Estimated by a model fitted to DFT

[ML-HSE06] α-quartz SiO2, Sb on Si's site next to Zr on Si's site: binding energy (attraction positive) for Sb_Si(+1) + Zr_Si(0) → Sb_Si–Zr_Si(+1) = 0.08 eV
[surrogate HSE06] germanium, S_Ge substitutional defect and substitutional F on the Ge site side by side: binding energy with the Fermi level at the conduction band's bottom = 1.92 eV
[ML-predicted HSE06] 4H-SiC (P63mc), Sc replacing a Si atom paired with a N interstitial: binding energy (positive if they attract) (Sc_Si(0) + N_i(+2) → Sc_Si–N_i(+2)) = 1.35 eV
[ML-HSE06] wurtzite AlN (P63mc), B on Al's site next to O on N's site: binding energy (Fermi level at mid-gap) = 0.73 eV
[surrogate HSE06] 2H-MoS2, Ta occupying one Mo site immediately neighbouring the Cr interstitial: fixed-charge binding energy for Ta_Mo(-1) + Cr_i(+2) → Ta_Mo–Cr_i(+1) = 1.01 eV
[surrogate HSE06] wurtzite ZnO, Si occupying one Zn site and the C_O substitutional defect on neighbouring sites: association energy for C_O(-1) + Si_Zn(+2) → C_O–Si_Zn(+1) = 1.72 eV
[ML-estimated HSE06] diamond cubic Si (Fd-3m), complex of N at a site normally held by Si and interstitial Co at nearest-neighbour separation: neutral complex dissociation energy = 1.74 eV
[estimated HSE06] zinc-blende ZnSe, extra, interstitial Li atom beside a Co interstitial: pair binding energy for a Fermi level at the conduction band's bottom = 0.21 eV